These calculated values have been blurred a little, so none is exact

compound & symmetry & system & functional & remark & result \\
\hline
polar orthorhombic HfO2 & - & complex of a Sr_Hf substitution and an O vacancy & approximate HSE06 & - & ε(-1/-2) referenced to the valence band edge 4.98 eV \\
wurtzite AlN & P63mc & nearest-neighbour configuration of Zr at a site normally held by Al and a single Si atom replacing Al & approximate HSE06 & the host may rearrange around Si_Al–Zr_Al(-1); the host may rearrange around Si_Al–Zr_Al(-2) & ε(-1/-2) − E_V 5.67 eV \\
monoclinic ZrO2 & P21/c & F_i defect with C substituting for O as its nearest neighbour & approximate HSE06 & C_O–F_i(+4) can rearrange into a lower defect; C_O–F_i(+3) can rearrange into a lower defect; C_O–F_i can rearrange into a lower defect & +4/+3 thermodynamic level (from VBM) 1.93 eV \\
cubic Y2O3 & Ia-3 & Zr_Y substitution beside a Ge_Y substitution & approximate HSE06 & - & E(+2/0) − E_VBM 3.43 eV \\